Estimates for ideal, clean interfaces

estimated r²SCAN+rVV10 predicts that YNbO4 (22-1) [C2/c] with a Si (111) [Fd-3m] overlayer has a W_sep of 1.8 J/m2.
estimated r²SCAN+rVV10 gives I41md TaP(101) on Pnma SrY2O4(100) (remark: this method failed a lab check: work of separation) a W_sep of 1.4 J/m2.
estimated r²SCAN+rVV10 gives the rutile-type MgF2 (100)–Re (0001) interface (remark: this method failed a lab check: a work of adhesion's change between two substrates) a W_sep of 0.46 J/m2.
estimated r²SCAN+rVV10 predicts that TiNb3O6 (10-11) [R-3] with a TlI (111) [Cmcm] overlayer has a W_sep of 0.59 J/m2.
estimated r²SCAN+rVV10 predicts that Fddd TiSi2(010) on P-1 In4Sn3O12(001) (remark: this method failed a lab check: work of separation) has a W_sep of 2.48 J/m2.
estimated r²SCAN+rVV10 gives LuIr2 (100) [Fd-3m] with a HfMo2 (100) [Fd-3m] overlayer a W_sep of 6.38 J/m2.
estimated r²SCAN+rVV10 gives CdS (111)A [F-43m] with a Ti3SiC2 (0001) [P63/mmc] overlayer (remark: this method failed a lab check: work of separation) a W_sep of 3.55 J/m2.
estimated r²SCAN+rVV10 predicts that ThSiO4 (100) [I41/amd] with a Mo3Ga (111) [Pm-3n] overlayer (remark: this method failed a lab check: work of separation) has a W_sep of 1.57 J/m2.
estimated r²SCAN+rVV10 gives In6S7 (001) [P21/m] with a Li3Sb (111) [Fm-3m] overlayer a W_sep of 0.7 J/m2.
estimated r²SCAN+rVV10 gives Hf (10-11) [P63/mmc] with a SrRuO3 (100) [Pnma] overlayer a W_sep of 4.48 J/m2.
estimated r²SCAN+rVV10 gives CaZn2As2 (0001) [P-3m1] with a Nb5Te4 (100) [I4/m] overlayer (remark: this method failed a lab check: work of separation) a W_sep of 0.29 J/m2.
estimated r²SCAN+rVV10 predicts that the C40-type VSi2 (0001)–Ni (001) interface (remark: this method has passed no lab check, and failed one on pairs that react) has a W_sep of 4.92 J/m2.